Estimated by a model fitted to DFT

ML-estimated HSE06 predicts that Si substituting for Ge paired with an extra, interstitial Fe atom in alpha-quartz GeO2 (P3121) has a neutral binding energy of 0.03 eV. surrogate HSE06 predicts that S on Si's site next to Sn on Si's site in 3C-SiC (F-43m) has a binding energy of the 0 complex of 0.08 eV. estimated HSE06 gives Zn on In's site next to a vacancy of In in bixbyite In2O3 a complex binding energy, Zn_In(-1) + v_In(+1) → Zn_In–v_In(0) of 1.27 eV. ML-predicted HSE06 predicts that a Mg_Cu substitution paired with Sc at a Cu site in cuprite Cu2O has an energy released by the reaction Mg_Cu(0) + Sc_Cu(+1) → Mg_Cu–Sc_Cu(+1) of 0.65 eV. surrogate r2SCAN predicts that W in interstitial configuration in charge state +6 in bixbyite Sc2O3 has a kinetic barrier to long-range diffusion of 2.5 eV. ML-HSE06 predicts that Ge on Hf's site next to N on O's site in Hf0.5Zr0.5O2 in hafnia's polar orthorhombic form, with Hf and Zr in alternate (001) planes has a binding energy of the complex formed via Ge_Hf(-2) + N_O(-1) → Ge_Hf–N_O(-3) of -0.36 eV. ML-estimated HSE06 gives Al replacing an O atom paired with a vacant Al site in rhombohedral perovskite LaAlO3 (remark: shallow levels aren't counted) a 0/-2 ionization level above the VBM of 3.9 eV. surrogate HSE06 gives the Be_Cd-Ni_i pair in zinc-blende CdTe a binding energy for all-neutral constituents of 0.16 eV. estimated HSE06 predicts that Be at an Al site paired with Cl replacing an O atom in sapphire (Al2O3) (remark: shallow levels aren't counted) has a transition level above valence band (+1/0) of 0.83 eV. surrogate HSE06 predicts that interstitial Be beside a Ti_C substitution in diamond (C) has a binding energy associated with Ti_C(0) + Be_i(+1) → Ti_C–Be_i(+1) of 0.54 eV. ML-estimated HSE06 predicts that one F atom in place of a host O atom immediately neighbouring one Be atom in place of a host Si atom in sinoite (Si2N2O) (remark: shallow levels aren't counted) has a transition level above valence band (0/-1) of 0.74 eV. ML-predicted HSE06 predicts that Fe occupying one Sn site next to one Zn atom in place of a host Sn atom in rutile SnO2 has a binding energy in the neutral charge state of 1.16 eV. estimated HSE06 predicts that Ba on Hf's site next to Zr on Hf's site in polar orthorhombic HfO2 (remark: shallow levels aren't counted) has a transition level for 0/-2 relative to the VBM of 1.49 eV. ML-HSE06 predicts that a sodium atom occupying a calcium site next to a chromium atom at an interstitial site in cubic CaF2 (remark: shallow levels aren't counted) has a thermodynamic +3/+2 level above the valence band of 0.23 eV. ML-estimated HSE06 gives a complex of Ge on the Si sublattice and Pt occupying one Si site at nearest-neighbour separation in diamond cubic Si (Fd-3m) a E_B (neutral) of 0.1 eV. surrogate r2SCAN predicts that vacancy-assisted H on Co sites (with V_Co) in fluorite-type CoSi2 has a migration barrier of 2.45 eV. ML-r2SCAN gives He atom at an interstitial site in charge state 0 in Ga2O3 (β-phase) a long-range migration barrier of 0.56 eV. ML-predicted HSE06 gives the P_O-Si_Zn pair in B4 ZnO a binding energy (positive if they attract) (P_O(-1) + Si_Zn(+2) → P_O–Si_Zn(+1)) of 1.36 eV. ML-HSE06 predicts that F on the O site paired with Mo replacing a Zr atom in monoclinic ZrO2 has a neutral binding energy of 0.88 eV. ML-HSE06 gives Fe on Hf's site next to Mn on Hf's site in zircon-type HfSiO4 (remark: shallow levels aren't counted) an energy of the +2/+1 transition below the conduction band bottom of 6.87 eV. ML-HSE06 gives silver in place of one gallium atom paired with an Y_Ga substitution in wurtzite GaN (P63mc) a charge-conserving binding energy for Ag_Ga(0) + Y_Ga(0) → Ag_Ga–Y_Ga(0) of 0.11 eV. ML-HSE06 predicts that an extra, interstitial lithium atom beside an arsenic atom occupying a silicon site in α-quartz SiO2 (remark: shallow levels aren't counted) has a ε(+1/0) referenced to the valence band edge of 2.85 eV. surrogate HSE06 gives tin substituting for gallium next to an extra, interstitial gallium atom in crystalline InGaZnO4, with Ga and Zn ordered in rows (remark: shallow levels aren't counted) a (+1/0) level measured from the valence band maximum of 2.95 eV. ML-estimated HSE06 predicts that Nb on Sn's site next to a vacancy of Sn in litharge-type SnO has a binding energy (Fermi level at the valence band's top) of 0.72 eV.